Calculated results with some random noise added

monoclinic HfO2 (P21/c), C on O's site next to In on Hf's site / approximate HSE06 hybrid DFT (remark: the host may rearrange around C_O–In_Hf(+2)) / E_b (positive = bound) for E_F = E_v + E_g/2 1.53 eV
alpha-aluminum oxide, C_{O}–Zr_{Al} pair / approximate HSE06 hybrid DFT / E_b (positive = bound) for C_{O}′ + Zr_{Al}• ⇌ (C_{O}–Zr_{Al})× 1.44 eV
AlN (P63mc), Br migration by the interstitial mechanism, wurtzite, charge -1 / approximate r2SCAN meta-GGA (remark: r2SCAN's barrier changed by +0.30 eV from the smaller supercell to the larger, so it may not be converged in the cell's size) / migration energy barrier E_m parallel to the (0 0 1) plane 1.28 eV
SiC (F-43m), Sn migration by the vacancy mechanism, 3C, on Si's site, paired with a vacancy of Si, charge -1, unpaired electrons: 1 / approximate HSE06 hybrid DFT (remark: The final single points moved r2SCAN's barrier by -0.13 eV, so it depends on the k-points, or on which electronic state a run finds; At the lowest form or the saddle a carrier is only weakly bound, and spreads over much of the supercell) / barrier to long-range migration in three dimensions 4.38 eV